NpCeNa₂S₄ (P2/m, no. 10), S-site Ta by ML-HSE06 (remark: further charges may be stable) => E(+/0) - E_VBM 0.78 eV
CaBa₂O₃ (Immm, no. 71), native Ca interstitial by ML-HSE06 (remark: further charges may be stable) => E(+/0) - E_VBM 3.58 eV
BaZn2O3 (Immm), Rh on O's site by ML-HSE06 (remark: further charges may be stable) => E(+/0) - E_VBM 1.13 eV
CdCu₂GeSe₂S₂ (Fmm2, no. 42), Cd-site Pr by ML-HSE06 (remark: further charges may be stable; 4f levels left out) => E(+/0) - E_VBM 1.23 eV